Machine-learning estimates, not calculations

ML-r2SCAN+rVV10 predicts that Ca (001) on a Ta2C (0001) substrate (remark: this method has passed no lab check, and failed one on pairs that react) has an ideal work of separation (W_sep) of 2.14 J/m^2.
ML-r2SCAN+rVV10 gives I4/mmm NbPd3(001) on P6/mmm TaB2(0001) a separation work of 5.44 J/m^2.